Estimated by a model fitted to DFT

surrogate HSE06 run on zinc-blende Si0.5Ge0.5, Sb-for-Si substitution neighboring a K-for-Ge substitution, ordered alloy structure finished: binding energy Eb (isolated defects minus complex) for K_Ge^- + Sb_Si^+ ⇌ (K_Ge–Sb_Si)^0 = 0.89 eV
ML-predicted HSE06 run on HfO2 (space group Pca21), N on O's site next to a vacancy of O finished: binding energy Eb (isolated defects minus complex) for N_O^+ + V_O^2+ ⇌ (N_O–V_O)^3+ = 0.34 eV
ML-HSE06 run on zinc-blende carborundum, C-site vacancy neighboring a Se-for-Si substitution finished: binding energy Eb (isolated defects minus complex) for Se_Si^+ + V_C^+ ⇌ (Se_Si–V_C)^2+ = 2.21 eV
ML-predicted HSE06 run on quartz (silicon(IV) oxide) (space group P3221), Zr-for-Si substitution neighboring a Sc-for-Si substitution finished: binding energy Eb (isolated defects minus complex) for Sc_Si^+ + Zr_Si^0 ⇌ (Sc_Si–Zr_Si)^+ = 0.67 eV
estimated HSE06 run on diamond (carbon), F interstitial defect neighboring a substitutional N atom finished: binding energy Eb (isolated defects minus complex) for N_C^+ + F_i^- ⇌ (N_C–F_i)^0 = 2.24 eV
ML-HSE06 run on tetragonal HfSiO4 (hafnium(IV) silicate) (space group I41/amd), Cu interstitial defect neighboring a Nb-for-Hf substitution finished: binding energy Eb (isolated defects minus complex) for Nb_Hf^+ + Cu_i^2+ ⇌ (Nb_Hf–Cu_i)^3+ = -0.62 eV
ML-estimated HSE06 run on CaF2 (space group Fm-3m), Sb on Ca's site next to interstitial Cu finished: binding energy Eb (isolated defects minus complex) for Fermi energy at the conduction band edge = 0.27 eV
ML-predicted HSE06 run on 2H-moly disulfide (space group P63/mmc), Ti-for-Mo substitution neighboring a Li-for-Mo substitution finished: binding energy Eb (isolated defects minus complex) for Li_Mo^0 + Ti_Mo^0 ⇌ (Li_Mo–Ti_Mo)^0 = 0.76 eV
estimated HSE06 run on GaAs (gallium monoarsenide), Hf-for-Ga substitution neighboring Ga on the As site finished: binding energy Eb (isolated defects minus complex) for neutral defects = 1.53 eV
ML-estimated HSE06 run on ZnTe (zinc telluride), N interstitial defect neighboring a Ni-for-Zn substitution finished: binding energy Eb (isolated defects minus complex) for Ni_Zn^0 + N_i^0 ⇌ (Ni_Zn–N_i)^0 = 0.36 eV
ML-HSE06 run on tetragonal strontium titanium trioxide (space group I4/mcm), Re-for-Sr substitution neighboring a Lu-for-Ti substitution finished: binding energy Eb (isolated defects minus complex) for neutral defects = 2.9 eV
ML-estimated HSE06 run on h-boron nitride (space group P63/mmc), Cr interstitial defect neighboring a K-for-B substitution finished: binding energy Eb (isolated defects minus complex) for Fermi energy at mid-gap = 3.79 eV
ML-HSE06 run on tungstenite (tungsten(IV) sulfide) (space group P63/mmc), Ga-for-W substitution neighboring a Ga-for-W substitution finished: binding energy Eb (isolated defects minus complex) for Ga_W^2- + Ga_W^2- ⇌ (Ga_W–Ga_W)^4- = -1.47 eV
ML-predicted HSE06 run on rutile TiO2 (space group P42/mnm), As on O's site next to W on Ti's site finished: binding energy Eb (isolated defects minus complex) for As_O^5+ + W_Ti^2+ ⇌ (As_O–W_Ti)^7+ = -0.26 eV
estimated HSE06 run on monoclinic zirconium(IV) oxide, Cr interstitial defect neighboring a Cu-for-Zr substitution finished: binding energy Eb (isolated defects minus complex) for Cu_Zr^0 + Cr_i^3+ ⇌ (Cu_Zr–Cr_i)^3+ = 1.2 eV
estimated HSE06 run on alpha-Al2O3 (space group R-3c), Ga on Al's site next to interstitial Mn finished: binding energy Eb (isolated defects minus complex) for Fermi energy at the valence band edge = -0.04 eV